Within ML-DFT-r2SCAN, Ag4 Pd8 Sr1 (I4/mmm) is found to have a largest intraband plasma frequency of 3.89 eV. As2 S1 Se1 Si4 Zr4 (Amm2) was studied in ML-DFT-r2SCAN, where its largest intraband plasma frequency equals 4.05 eV. Within ML-DFT-r2SCAN, Ni3 Y2 Zn1 Zr2 (P-4) is found to have a largest intraband plasma frequency of 2.93 eV. Within ML-DFT-r2SCAN, In6 La1 Ni2 (P6/mmm) is found to have a largest intraband plasma frequency of 4.60 eV.